{"compound": "KAcS2", "space_group": "R-3m", "system": "Ac vacancy, in the growth that favours it most", "method": "ML-r2SCAN+rVV10 with HSE06 band edges", "remark": "further charges may be stable", "formation energy at the VBM for charge state +2 [eV]": 1.3}